Surrogate-model predictions

* α-Al2O3 [R-3c], S on O's site next to interstitial Cu: ML-HSE06 binding energy of the complex (S_{O}^× + Cu_{i}^• ⇌ (S_{O}–Cu_{i})^•, energy cost of separating the pair) 0.58 eV
* 2H-molybdenum disulphide [P6_3/mmc], K interstitial next to Sn on the Mo site (K_{i}–Sn_{Mo}): ML-estimated HSE06 binding energy of the complex (Sn_{Mo}′ + K_{i}^• ⇌ (Sn_{Mo}–K_{i})^×, energy cost of separating the pair) 0.51 eV
* diamond cubic silicon, substitutional Pt atom next to a substitutional Ag atom (PtSi–AgSi): estimated HSE06 binding energy of the complex (Ag_{Si}^× + Pt_{Si}^× ⇌ (Ag_{Si}–Pt_{Si})^×, energy cost of separating the pair) 1.54 eV
* o-hafnia [Pca2_1], K interstitial next to Nb on the Hf site (K_{i}–Nb_{Hf}): ML-HSE06 binding energy of the complex (Fermi level at the host's own trapped hole's level, energy cost of separating the pair) 0.12 eV
* wurtzite gallium(III) nitride [P6_3mc], F on the N site next to As on the N site (FN–AsN): surrogate HSE06 binding energy of the complex (neutral pair from neutral constituents, energy cost of separating the pair) 0.84 eV